Machine-learning estimates for real and hypothetical materials (not simulated directly).

Crystal, Symmetry, Functional, Result
CaYMgAg, P4mm, ML-r²SCAN, intraband plasma frequency 3.93 eV
Ca₂CoSn₈, P4/mmm, ML-r²SCAN, intraband plasma frequency 3.65 eV
MgZr₃N, Pmmm, ML-r²SCAN, intraband plasma frequency 3.08 eV
Os₆Sb₂Se, P6̄2m, ML-r²SCAN, intraband plasma frequency 3.10 eV
Sr₂Ge₃As₃, P6̄2m, ML-r²SCAN+rVV10, intraband plasma frequency 2.41 eV
PdCuAuIn, F4̄3m, ML-r²SCAN, intraband plasma frequency 8.45 eV
Sr5Ca5Ga4Sn4Os4, Cm, "ML-r²SCAN+rVV10, from the Fermi surface", mean plasma energy ħω_p 1.93 eV
Hg₃TeSe₂, Imm2, ML-r²SCAN, intraband plasma frequency 0.46 eV
Cu₃Sn₂Ge, Cmcm, ML-r²SCAN, intraband plasma frequency 6.82 eV
DyMnSi, Pnma, ML-r²SCAN, intraband plasma frequency 1.76 eV
Sc₂TiIr₃, Cmmm, ML-r²SCAN, intraband plasma frequency 4.79 eV
Ba4PdZn, C2/c, ML-r²SCAN, intraband plasma frequency 1.70 eV
Fe3Sn4Pt21Rh8, I4mm, ML-r²SCAN, intraband plasma frequency 3.09 eV
CuPd2Sn2, I4/mmm, ML-r²SCAN, intraband plasma frequency 6.62 eV
Ba₃RaV₄Te₁₂, Cmc2₁, ML-r²SCAN+rVV10, intraband plasma frequency 0.79 eV
Sc4Ga2W4AuC6, P-3m1, "ML-r²SCAN, from the Fermi surface", mean plasma energy ħω_p 2.95 eV